Approximate values from a learned model for possibly hypothetical materials (not calculations)

formula & space group & case & method & remark & result \\
\hline
K3BeF5 & I4/mcm & - & ML-r2SCAN & - & ε$_∞$ 1.93 \\
Sr$_4$Ag$_3$P & Pmm2, #25 & - & ML-r2SCAN & - & plasma energy ħω_p 2.54 eV \\
orthorhombic CaCl$_2$ (010)/cubic SrH$_2$ (111) interface & - & - & ML-r²SCAN+rVV10 with HSE06 band edges & - & valence band lineup (CaCl$_2$ measured from SrH$_2$) -2.44 eV \\
YAu on 4H-SiC (0001) & - & - & ML-r²SCAN with HSE06 band edges & this method failed a lab check & Schottky barrier to the conduction band 1.39 eV \\
Ti$_2$Cr$_4$C$_5$ & C2/m, #12 & - & ML-r2SCAN & - & resistivity ρ at 300 K 66 micro-ohm cm \\
hexagonal TaB$_2$ (10$\bar{1}$2) on top of hexagonal MgTe (11$\bar{2}$0) & - & - & ML-r²SCAN+rVV10 with HSE06 band edges & this method failed a lab check & Schottky barrier to the conduction band 1.26 eV \\
AgMg2InSe4 & I-42m & F on Se's site, in the growth that favours it most & ML-r²SCAN+rVV10 with HSE06 band edges & further charges may be stable & defect formation enthalpy with the Fermi energy at midgap 1.75 eV \\
Th2AlB2C3 & I-4 & Th migration by the interstitial mechanism, path: the easiest & ML-r²SCAN on a learned potential's paths & - & migration energy 1.30 eV \\